Estimates, from a fitted model

ML-estimated bandgap [electron volts]:
PrScTe3 0.49
Sn3PHO5 3.05
Fm-3m Cs2KScI6 3.01
RbSnBr3 2.20
Ba(HoSe2)2 2.20
In0.21Al0.79As 2.14
BaZrS2.29Se0.71 1.60
BaCaAs2O7 4.87